Task: estimate the ML-r²SCAN result for tetragonal Cl2F4KTa (P42/mcm).
Answer: enthalpy of formation -2.97 eV per atom